ML estimates for possibly hypothetical materials (not first-principles results).

Q: What does ML-HSE06 + spin-orbit coupling give for Ge0.90625Sn0.09375/AlAs0.1875P0.8125 on Si(001) (remark: this method failed a lab check)?
A: The E_c(AlAs₀.₁₈₇₅P₀.₈₁₂₅) - E_c(Ge₀.₉₀₆₂₅Sn₀.₀₉₃₇₅) is -0.31 eV.

Q: What does ML-HSE06 + spin-orbit coupling give for Zn0.3125Mg0.6875S0.0625Se0.9375/In0.5Ga0.5As0.8125P0.1875 on InP(110) (remark: this method failed a lab check)?
A: The E_c(In₀.₅Ga₀.₅As₀.₈₁₂₅P₀.₁₈₇₅) - E_c(Zn₀.₃₁₂₅Mg₀.₆₈₇₅S₀.₀₆₂₅Se₀.₉₃₇₅) is -0.74 eV.

Q: What does ML-HSE06 + spin-orbit coupling give for the GaAs/In₀.₃₁₂₅Al₀.₅₆₂₅Ga₀.₁₂₅P heterojunction, coherently strained to (001)-oriented InP (remark: this method failed a lab check)?
A: The E_c(In₀.₃₁₂₅Al₀.₅₆₂₅Ga₀.₁₂₅P) - E_c(GaAs) is 0.30 eV.

Task: estimate the ML-HSE06 + spin-orbit coupling result for the Si₀.₇₈₁₂₅Ge₀.₂₁₈₇₅/Si₀.₅₃₁₂₅Ge₀.₄₆₈₇₅ heterojunction, coherently strained to (001)-oriented Si₀.₅Ge₀.₅ (remark: this method failed a lab check).
Answer: E_c(Si₀.₅₃₁₂₅Ge₀.₄₆₈₇₅) - E_c(Si₀.₇₈₁₂₅Ge₀.₂₁₈₇₅) 0.24 eV

Q: What does ML-HSE06 + spin-orbit coupling give for GaAs0.6875Sb0.3125/GaAs0.9375Sb0.0625 on InP(001) (remark: this method failed a lab check)?
A: The E_c(GaAs₀.₉₃₇₅Sb₀.₀₆₂₅) - E_c(GaAs₀.₆₈₇₅Sb₀.₃₁₂₅) is -0.13 eV.

Task: estimate the ML-HSE06 + spin-orbit coupling result for GaAs0.9375P0.0625/Al0.9375Ga0.0625As on Al0.75Ga0.25P(001) (remark: this method failed a lab check).
Answer: E_c(Al₀.₉₃₇₅Ga₀.₀₆₂₅As) - E_c(GaAs₀.₉₃₇₅P₀.₀₆₂₅) -0.42 eV

Q: What does ML-HSE06 + spin-orbit coupling give for the Si₀.₁₂₅Ge₀.₈₇₅/Si₀.₉₆₈₇₅Ge₀.₀₃₁₂₅ heterojunction, coherently strained to (110)-oriented Si (remark: this method failed a lab check)?
A: The E_c(Si₀.₉₆₈₇₅Ge₀.₀₃₁₂₅) - E_c(Si₀.₁₂₅Ge₀.₈₇₅) is -0.13 eV.

Task: estimate the ML-HSE06 + spin-orbit coupling result for the In₀.₃₁₂₅Al₀.₆₂₅Ga₀.₀₆₂₅P/AlAs₀.₉₃₇₅P₀.₀₆₂₅ heterojunction, coherently strained to (001)-oriented InP (remark: this method failed a lab check).
Answer: E_c(AlAs₀.₉₃₇₅P₀.₀₆₂₅) - E_c(In₀.₃₁₂₅Al₀.₆₂₅Ga₀.₀₆₂₅P) 0.09 eV